Neither calculated nor measured, every value below is a machine-learned model's estimate of what the named method would find. Some random noise has been added.

Based on ML-HSE06, the total binding energy (neutral cluster relative to all its separate neutral parts, positive if bound) for a vacancy decorated with one Al and one Zn on adjacent substitutional sites in diamond cubic Si (Fd-3m) is estimated at 3.6 eV.
For a cluster of three Se and one Be substituted next to a vacancy in Ge (germanium), the total association energy (energy released when the vacancy and all dopants come together, all species neutral) at the ML-HSE06 level of theory is 7.68 eV.
The ML-HSE06 pair binding energy (neutral pair from neutral constituents, energy cost of separating the pair) for Se on Ge's site next to interstitial O in zinc-blende SiGe (F-43m, an ordered alloy) is about 1.18 eV.
ML-HSE06 | one Ni atom in an interstitial position attached to a vacancy with three Mg on neighbouring lattice sites in silicon-I | incremental binding energy (separate cluster and interstitial minus the combined complex, all neutral) | 1.3 eV
Note that the ML-HSE06 trap binding energy (last interstitial only, all species neutral, positive if trapped) for Si-I containing one Ni atom in an interstitial position attached to a complex of one vacancy and one Sn on adjoining lattice sites is about 2.83 eV.
At the ML-HSE06 level, the stepwise interstitial binding energy for the defect in germanium made by adding interstitial vanadium to a vacancy with one B on neighbouring lattice sites (remark: all defects neutral) is 4.3 eV.
For H on Ge's site next to Se on Ge's site in zinc-blende SiGe (F-43m, an ordered alloy), ML-HSE06 gives the binding energy (neutral pair from neutral constituents, energy cost of separating the pair) as 2.2 eV.
ML-HSE06 predicts the incremental interstitial binding energy for a single O interstitial trapped by a vacant site bordered by four Al in substitutional positions in Ge (remark: all defects neutral) to be about 4.7 eV.
This section concerns a complex of a hydrogen-for-silicon substitution and an aluminum-for-germanium substitution in zinc-blende SiGe (an ordered alloy), whose binding energy (positive if they attract) (between neutral defects) in ML-HSE06 is 1.06 eV.
For the binding energy E$_b$ for neutral pair from neutral constituents (energy cost of separating the pair) of Ag on Si's site next to interstitial Ta in zinc-blende SiGe (F-43m, an ordered alloy), ML-HSE06 yields 1.65 eV.
Within the ML-HSE06 approximation, the binding energy (positive if they attract) (between neutral defects) for the (Cu_Si + Fe_Si) complex in diamond cubic silicon takes the value 0.8 eV.
The ML-HSE06 result for the Eb for neutral pair from neutral constituents (isolated defects minus complex) of a nickel–aluminum defect pair (Ni(Ge)–Al(i)) in diamond-cubic Ge is 3.1 eV.
